ML-DFT (r2SCAN) gives La9Y6Sb5P10 (Pnma, #62) a formation energy of -1.66 eV per atom.

ML-r2SCAN+rVV10 predicts that RuSb2O7 (Pnma) has a formation energy of -1.36 eV per atom.

ML-DFT (r2SCAN) predicts that CrBi2AsSe6 (P6/mmm, #191) has a formation energy of -0.35 eV per atom.

ML-r2SCAN+rVV10 predicts that Cs2PuSe3 (C2/m) has a formation energy of -1.60 eV per atom.

ML-DFT (r2SCAN) gives Hf5NiAg2 (Pbam, #55) a formation energy of -0.08 eV per atom.

ML-DFT (r2SCAN) gives BeSnAs2 (P-4m2, #115) a formation energy of -0.24 eV per atom.

ML-DFT (r2SCAN) gives BaIn2Ge2 (I4/mmm, #139) a formation energy of -0.39 eV per atom.

ML-SCAN gives K12Ac3BN8 (P21/c) a formation energy of -0.36 eV per atom.

ML-r2SCANh gives Mn2Al3B3O16 (C2/c, #15) a formation energy of -2.31 eV per atom.

ML-DFT (r2SCAN) gives Cu2Pd3Se8 (C2/m) a formation energy of -0.22 eV per atom.

ML-DFT (r2SCAN) gives HfZr2Au (P4mm, #99) a formation energy of -0.32 eV per atom.

ML-r2SCAN+rVV10 gives C24H24N6O8S2Zn (P-1, #2) a formation energy of -0.27 eV per atom.

ML-r2SCAN+rVV10 predicts that Rb4Ca2ZrVO7N (P1, #1) has a formation energy of -2.49 eV per atom.

ML-DFT (r2SCAN) gives In3AgSe5 (P-1) a formation energy of -0.59 eV per atom.

ML-r2SCAN+rVV10 predicts that SrY6In3N2 (I4/mcm, #140) has a formation energy of -1.01 eV per atom.

ML-DFT (r2SCAN) predicts that Hf4Ti12Mn2Co15Si4 (Im-3m, #229) has a formation energy of -0.48 eV per atom.

ML-DFT (r2SCAN) gives Ir3Au5 (Cmmm, #65) a formation energy of 0.21 eV per atom.

ML-DFT (r2SCAN) gives ZrOsB4 (Pbam, #55) a formation energy of -0.59 eV per atom.

ML-DFT (r2SCAN) predicts that TiCoAl2Si2 (C2/c, #15) has a formation energy of -0.43 eV per atom.

ML-DFT (r2SCAN) predicts that Sc5InGe2 (I4/mcm) has a formation energy of -0.74 eV per atom.

ML-DFT (r2SCAN) predicts that AuSc2As3 (C2/m, #12) has a formation energy of -0.94 eV per atom.

ML-r2SCAN+rVV10 predicts that Zr2O3(CO3) (C2/m, #12) has a formation energy of -2.92 eV per atom.

ML-DFT (r2SCAN) gives NbZn4SbRh3Au4 (P2/m, #10) a formation energy of -0.30 eV per atom.

ML-DFT (r2SCAN) gives Cs4Ni3Te3PdSe (Pm, #6) a formation energy of -0.69 eV per atom.

ML-r2SCAN+U predicts that Sc4V3ZnO13 (Amm2, #38) has a formation energy of -3.06 eV per atom.

ML-DFT (r2SCAN) gives CoAl3La (Imm2, #44) a formation energy of -0.40 eV per atom.

ML-DFT (r2SCAN) gives Ni2IrPd2 (I4mm, #107) a formation energy of 0.06 eV per atom.

ML-r2SCAN+rVV10 gives rubidium tin iodide (RbSnI3) (Pnma, #62) a formation energy of -1.03 eV per atom.

ML-OFR2 gives Pd9Rh2Ge2Te4 (Fmm2, #42) a formation energy of -0.35 eV per atom.

ML-DFT (r2SCAN) predicts that K2MgGeO4 (Pca2_1, #29) has a formation energy of -2.23 eV per atom.

ML-r2SCAN+rVV10 predicts that Sn2TaO6 (P3, #143) has a formation energy of -2.28 eV per atom.

ML-DFT (r2SCAN) predicts that Mn10Si9BN20 (I-4, #82) has a formation energy of -1.01 eV per atom.